Estimates for ideal, clean interfaces

cubic BAs(110) on top of orthorhombic BaPbO$_{3}$(121) was studied in surrogate r2SCAN+rVV10, where its work per unit area to separate the interface into two free surfaces equals 2.95 J m⁻².
P63/mmc SrIn2P2(0001) on P63/mmc CaIn2P2(0001) was studied in surrogate r2SCAN+rVV10, where its work per unit area to separate the interface into two free surfaces equals 2.79 J m⁻².
rhombohedral AlF$_{3}$(0001) on top of tetragonal ZnF$_{2}$(101) was studied in surrogate r2SCAN+rVV10, where its work per unit area to separate the interface into two free surfaces equals 1.27 J m⁻².
P-3m1 Ag2BaS2(0001) on C2/c BiVO4(010) was studied in surrogate r2SCAN+rVV10, where its work per unit area to separate the interface into two free surfaces equals 0.63 J m⁻².